{"formula": "IrGaMgSi₂", "sg": "I-4m2", "case": "neutral silicon vacancy (V_Si), Si-rich", "xc": "ML-r2SCAN", "formation energy [eV]": 0.45}
{"formula": "Mg₂HoS₃", "sg": "P-3m1", "case": "neutral magnesium vacancy (V_Mg), Mg-rich", "xc": "ML-r2SCAN", "formation energy [eV]": 0.23}
{"formula": "V₄SiC₃", "sg": "P6₃/mmc", "case": "neutral carbon vacancy (Vac_C), C-rich", "xc": "ML-r2SCAN", "formation energy [eV]": 0.12}
{"formula": "Na2LiLuO4", "sg": "P42/mnm", "case": "neutral O vacancy, O-rich", "xc": "ML-r2SCAN+rVV10", "formation energy [eV]": 0.92}
{"formula": "Ga₄Au₄Sr₃", "sg": "Immm", "case": "neutral strontium vacancy (V_Sr), Sr-rich", "xc": "ML-r2SCAN", "formation energy [eV]": 3.05}
{"formula": "Bi₄TiPmSrSbO₁₄", "sg": "Pc", "case": "neutral oxygen vacancy (V_O), O-rich", "xc": "ML-r2SCAN", "formation energy [eV]": 1.32}
{"formula": "RhMn₃N", "sg": "Amm2", "case": "neutral nitrogen vacancy (V_N), N-rich", "xc": "ML-r2SCAN", "formation energy [eV]": 1.52}
{"formula": "CuBaSbSe₃", "sg": "P2₁/m", "case": "neutral copper vacancy (V_Cu), Cu-rich", "xc": "ML-r2SCAN+rVV10", "formation energy [eV]": 0.13}
{"formula": "Mg₂BaF₆", "sg": "Pnma", "case": "neutral fluorine vacancy (V_F), F-rich", "xc": "ML-r2SCAN", "formation energy [eV]": 6.98}
{"formula": "Ti₃SbPt₂", "sg": "Pmc2₁", "case": "neutral platinum vacancy (V_Pt), Pt-rich", "xc": "ML-r2SCAN", "formation energy [eV]": 3.09}
{"formula": "ThZn₄Lu₂O₄S₅", "sg": "I-4m2", "case": "neutral oxygen vacancy (V_O), O-rich", "xc": "ML-r2SCAN", "formation energy [eV]": 7.09}
{"formula": "InCr₂Te", "sg": "Cmcm", "case": "neutral indium vacancy (V_In), In-rich", "xc": "ML-PBEsol", "formation energy [eV]": 1.21}
{"formula": "Sn₃Pt₂Mo", "sg": "Cmmm", "case": "neutral platinum vacancy (V_Pt), Pt-rich", "xc": "ML-r2SCAN", "formation energy [eV]": 1.65}
{"formula": "WLaSb₂", "sg": "P4/nmm", "case": "neutral tungsten vacancy (V_W), W-rich", "xc": "ML-r2SCAN", "formation energy [eV]": 0.23}
{"formula": "Zr₂ON₂", "sg": "P1", "case": "neutral nitrogen vacancy (V_N), N-rich", "xc": "ML-r2SCAN", "formation energy [eV]": 3.60}
{"formula": "MnEr₃Si₅", "sg": "Fdd2", "case": "neutral manganese vacancy (V_Mn), Mn-rich", "xc": "ML-r2SCAN", "formation energy [eV]": 0.71}
{"formula": "VRhIr4", "sg": "Cmmm", "case": "neutral Rh vacancy, Rh-rich", "xc": "ML-r2SCAN", "formation energy [eV]": 2.57}
{"formula": "SnZr₃O₈", "sg": "Immm", "case": "neutral tin vacancy (V_Sn), Sn-rich", "xc": "ML-r2SCAN", "formation energy [eV]": 11.45}
{"formula": "Zn₃Ca", "sg": "P3m1", "case": "neutral calcium vacancy (V_Ca), Ca-rich", "xc": "ML-r2SCAN", "formation energy [eV]": 2.00}
{"formula": "PtCo₄Sc₅", "sg": "P4/mmm", "case": "neutral scandium vacancy (V_Sc), Sc-rich", "xc": "ML-r2SCAN", "formation energy [eV]": 2.94}
{"formula": "CdCa₂Se₃", "sg": "Cc", "case": "neutral selenium vacancy (V_Se), Se-rich", "xc": "ML-HSE06", "formation energy [eV]": 3.27}
{"formula": "Nb₂Hf₄KSeS₁₀", "sg": "P4/mmm", "case": "neutral sulfur vacancy (V_S), S-rich", "xc": "ML-r2SCAN", "formation energy [eV]": 3.66}
{"formula": "C₂H₆ClCuSe₇", "sg": "P2₁/c", "case": "neutral carbon vacancy (V_C), C-rich", "xc": "ML-r2SCAN+rVV10", "formation energy [eV]": 0.14}
{"formula": "Mo₅Bi₁₄O₃₆", "sg": "C2", "case": "neutral oxygen vacancy (V_O), O-rich", "xc": "ML-r2SCAN", "formation energy [eV]": 3.24}
{"formula": "NbScC₂", "sg": "R-3m", "case": "neutral carbon vacancy (V_C), C-rich", "xc": "ML-r2SCAN", "formation energy [eV]": 0.32}
{"formula": "IrAgO₂", "sg": "P2₁/m", "case": "neutral oxygen vacancy (V_O), O-rich", "xc": "ML-r2SCAN", "formation energy [eV]": 2.70}
{"formula": "RbH5P2O8", "sg": "C2/c", "case": "neutral H vacancy, H-rich", "xc": "ML-r2SCAN", "formation energy [eV]": 3.40}
{"formula": "ScB₁₂", "sg": "I-42m", "case": "neutral boron vacancy (V_B), B-rich", "xc": "ML-r2SCAN", "formation energy [eV]": 2.62}
{"formula": "FeSr₂S₄", "sg": "I4/mmm", "case": "neutral sulfur vacancy (V_S), S-rich", "xc": "ML-r2SCAN+U", "formation energy [eV]": 0.26}
{"formula": "GaCrV", "sg": "P3m1", "case": "neutral gallium vacancy (Vac_Ga), Ga-rich", "xc": "ML-r2SCAN", "formation energy [eV]": 2.19}
{"formula": "Ga₃RhSr", "sg": "I4mm", "case": "neutral strontium vacancy (V_Sr), Sr-rich", "xc": "ML-r2SCAN", "formation energy [eV]": 3.47}
{"formula": "PdAu₂Mg₆", "sg": "P-3m1", "case": "neutral gold vacancy (V_Au), Au-rich", "xc": "ML-r2SCAN", "formation energy [eV]": 2.11}